Approximate values from a learned model for real and hypothetical materials (not calculations).

ML-r²SCAN+rVV10 run on Te0.79Nb0.21O2.105 glass (remark: a learned potential made the glass) finished: Young's modulus = 52 GPa
ML-r²SCAN+rVV10 run on Y0.59Hf0.23Ta0.18O1.795 glass (remark: a learned potential made the glass) finished: Young's modulus = 120 GPa
ML-r²SCAN run on non-crystalline Zr0.72Ca0.15Co0.09P0.04 (remark: a learned potential made the glass; the modulus is about 15% above a fully relaxed glass's) finished: Young's modulus = 55 GPa
ML-r²SCAN+rVV10 run on amorphous Si41Sn30Mo16Al13 oxide (remark: a learned potential made the glass) finished: Young's modulus = 72 GPa
ML-r²SCAN+rVV10 run on Co0.64C0.26F0.1 glass (ρ = 2.272 g/cm³) (remark: a learned potential made the glass) finished: Young's modulus = 187 GPa
ML-r²SCAN+rVV10 run on amorphous Ca33Si28B22Ti17 oxide (remark: a learned potential made the glass) finished: Young's modulus = 67 GPa
ML-r²SCAN+rVV10 run on Ti0.46Zr0.42La0.12O1.94 glass (remark: a learned potential made the glass) finished: Young's modulus = 123 GPa
ML-r²SCAN run on non-crystalline Fe0.62Co0.25Zr0.13 (remark: a learned potential made the glass; the modulus is about 15% above a fully relaxed glass's) finished: Young's modulus = 137 GPa
ML-r²SCAN+rVV10 run on B0.52Si0.35Zn0.13O1.61 glass (remark: a learned potential made the glass) finished: Young's modulus = 41 GPa
ML-r²SCAN+rVV10 run on Al0.14Ge0.27As0.04Se0.55 glass (remark: a learned potential made the glass) finished: Young's modulus = 29 GPa
ML-r²SCAN+rVV10 run on NbTiAlOxNy glass (Nb:Ti:Al = 56:39:5, O:N = 44:56) (remark: a learned potential made the glass) finished: Young's modulus = 143 GPa
ML-r²SCAN+rVV10 run on ZnHfOxNy glass (Zn:Hf = 56:44, O:N = 81:19) (remark: a learned potential made the glass) finished: Young's modulus = 119 GPa
ML-r²SCAN+rVV10 run on Sn0.58As0.42 glass (remark: a learned potential made the glass) finished: Young's modulus = 43 GPa
ML-r²SCAN+rVV10 run on Zr0.51Hf0.41Si0.08O2 glass (remark: a learned potential made the glass) finished: Young's modulus = 137 GPa
ML-r²SCAN+rVV10 run on In0.05Se0.8S0.15 glass (remark: a learned potential made the glass) finished: Young's modulus = 13 GPa
ML-r²SCAN+rVV10 run on Sc0.56Sb0.09Se0.35 glass (remark: a learned potential made the glass) finished: Young's modulus = 67 GPa
ML-r²SCAN+rVV10 run on In0.66Mg0.16Bi0.13Si0.05O1.445 glass (remark: a learned potential made the glass) finished: Young's modulus = 95 GPa
ML-r²SCAN+rVV10 run on Si0.86Zr0.07La0.07O1.965 glass (remark: a learned potential made the glass) finished: Young's modulus = 65 GPa
ML-r²SCAN+rVV10 run on LaZrOxNy glass (La:Zr = 68:32, O:N = 47:53) (remark: a learned potential made the glass) finished: Young's modulus = 82 GPa
ML-r²SCAN+rVV10 run on amorphous B43Ga30Si27 oxide (remark: a learned potential made the glass) finished: Young's modulus = 49 GPa
ML-r²SCAN+rVV10 run on amorphous Si84Al8Na8 oxide (remark: a learned potential made the glass) finished: Young's modulus = 67 GPa
ML-r²SCAN+rVV10 run on As0.15Te0.26Se0.59 glass (remark: a learned potential made the glass) finished: Young's modulus = 15 GPa
ML-r²SCAN+rVV10 run on amorphous Te71B11Zr11Fe7 oxide (remark: a learned potential made the glass) finished: Young's modulus = 50 GPa
ML-r²SCAN+rVV10 run on amorphous Al75W18B7 oxynitride with 9% N (remark: a learned potential made the glass) finished: Young's modulus = 123 GPa